{"formula": "Ca2Mg5Zn12", "sg": "R-3m, no. 166", "xc": "ML-r²SCAN", "optical absorption per unit volume of a small spherical particle in water between 400 and 700 nm [μm²/μm³]": 10.9}
{"formula": "RhAuCd2", "sg": "P4/mmm", "xc": "ML-r²SCAN", "optical absorption per unit volume of a small spherical particle in water between 400 and 700 nm [μm²/μm³]": 19.9}
{"formula": "Nb2MoZn6", "sg": "Cmc21, no. 36", "xc": "ML-r²SCAN", "optical absorption per unit volume of a small spherical particle in water between 400 and 700 nm [μm²/μm³]": 12.4}
{"formula": "Y2Sb2Au", "sg": "P4/mbm, no. 127", "xc": "ML-r²SCAN", "optical absorption per unit volume of a small spherical particle in water between 400 and 700 nm [μm²/μm³]": 12.8}
{"formula": "CdHf2O4", "sg": "P2/m, no. 10", "xc": "ML-r²SCAN", "optical absorption per unit volume of a small spherical particle in water between 400 and 700 nm [μm²/μm³]": 17.1}
{"formula": "Ce2Pd7P4", "sg": "Pmn21, no. 31", "xc": "ML-r²SCAN", "optical absorption per unit volume of a small spherical particle in water between 400 and 700 nm [μm²/μm³]": 17.7}
{"formula": "Ba3Mg3Al8", "sg": "Immm, no. 71", "xc": "ML-r²SCAN", "optical absorption per unit volume of a small spherical particle in water between 400 and 700 nm [μm²/μm³]": 12.2}
{"formula": "CuTiSnS4", "sg": "Imma, no. 74", "xc": "ML-r²SCAN", "optical absorption per unit volume of a small spherical particle in water between 400 and 700 nm [μm²/μm³]": 12.5}
{"formula": "YTl3", "sg": "Pm-3m, no. 221", "xc": "ML-r²SCAN", "optical absorption per unit volume of a small spherical particle in water between 400 and 700 nm [μm²/μm³]": 15.9}
{"formula": "La3MgNb6ZnMo5", "sg": "Immm", "xc": "ML-r²SCAN", "optical absorption per unit volume of a small spherical particle in water between 400 and 700 nm [μm²/μm³]": 11.4}
{"formula": "In4GeBi4", "sg": "I4/m", "xc": "ML-r²SCAN+rVV10", "optical absorption per unit volume of a small spherical particle in water between 400 and 700 nm [μm²/μm³]": 7.55}
{"formula": "MnIr5Al6", "sg": "Cmmm, no. 65", "xc": "ML-r²SCAN", "optical absorption per unit volume of a small spherical particle in water between 400 and 700 nm [μm²/μm³]": 14.4}
{"formula": "BaZn5Ag2", "sg": "Immm, no. 71", "xc": "ML-r²SCAN", "optical absorption per unit volume of a small spherical particle in water between 400 and 700 nm [μm²/μm³]": 18.7}
{"formula": "YHf2Ti2", "sg": "I4/mmm, no. 139", "xc": "ML-r²SCAN", "optical absorption per unit volume of a small spherical particle in water between 400 and 700 nm [μm²/μm³]": 15.5}
{"formula": "Y2ScGa", "sg": "P4/mmm, no. 123", "xc": "ML-r²SCAN", "optical absorption per unit volume of a small spherical particle in water between 400 and 700 nm [μm²/μm³]": 19.6}
{"formula": "ordered ThCu2Sn0.5Ge1.5", "sg": "P-4m2, no. 115", "xc": "ML-r²SCAN", "optical absorption per unit volume of a small spherical particle in water between 400 and 700 nm [μm²/μm³]": 12.9}
{"formula": "Sr12Ag6Au", "sg": "Im-3, no. 204", "xc": "ML-r²SCAN", "optical absorption per unit volume of a small spherical particle in water between 400 and 700 nm [μm²/μm³]": 48.3}
{"formula": "La2Cu2Ir3N4", "sg": "Fmmm", "xc": "ML-r²SCAN", "optical absorption per unit volume of a small spherical particle in water between 400 and 700 nm [μm²/μm³]": 16.9}
{"formula": "Ca2RhZn3Si4", "sg": "Cc, no. 9", "xc": "ML-r²SCAN", "optical absorption per unit volume of a small spherical particle in water between 400 and 700 nm [μm²/μm³]": 14.6}
{"formula": "TiNi6In", "sg": "P4/mmm, no. 123", "xc": "ML-r²SCAN", "optical absorption per unit volume of a small spherical particle in water between 400 and 700 nm [μm²/μm³]": 12.8}
{"formula": "BaRh2PAs", "sg": "I4mm, no. 107", "xc": "ML-r²SCAN", "optical absorption per unit volume of a small spherical particle in water between 400 and 700 nm [μm²/μm³]": 17.4}
{"formula": "LaHf2ScFe4Ag4", "sg": "F-43m, no. 216", "xc": "ML-r²SCAN", "optical absorption per unit volume of a small spherical particle in water between 400 and 700 nm [μm²/μm³]": 17.3}
{"formula": "Sc6S2BiSe3", "sg": "C2/m, no. 12", "xc": "ML-r²SCAN", "optical absorption per unit volume of a small spherical particle in water between 400 and 700 nm [μm²/μm³]": 22.9}
{"formula": "Mg7Al4Ga7", "sg": "P-6m2, no. 187", "xc": "ML-r²SCAN", "optical absorption per unit volume of a small spherical particle in water between 400 and 700 nm [μm²/μm³]": 6.22}